ML estimates for known or invented materials (not calculations).

Compound; Space group; Functional; Result
LaAlSi2Ni10; P4/nmm; ML-r2SCAN meta-GGA; reflectance (633 nm) 64 %
Mo6Au5V; Immm; ML-r2SCAN meta-GGA; rms Fermi velocity 4.0 ×10⁵ m/s